Neural-network predictions:

Compound  Symmetry  Method  Predicted VBM–CBM gap [eV]
Na4CrNiCl11  C2/c  ML-r²SCAN+U  0.2
Mo₂TcSe₃I  P-1  ML-r²SCAN+rVV10  0.8
potassium lanthanum titanium oxide K₂LaTi₆O₁₃  Pnnm  ML-r²SCAN+U  0.2
cadmium silver sulfide CdAgS₂  P-1  ML-r2SCAN  0.0